Rough figures, taken from calculations and perturbed at random

* monoclinic HfO2 in P2_1/c, Zr–Cu defect pair (Zr_Hf–Cu_i): approximate HSE06 binding energy (n-type limit, E_F = E_c, energy cost of separating the pair) -0.19 eV